Within ML-r2SCAN+rVV10, Pb$_{3}$Bi$_{2}$O (No. 63) is found to have a plasmonic quality −ε1/ε2 at 633 nm of 0.13.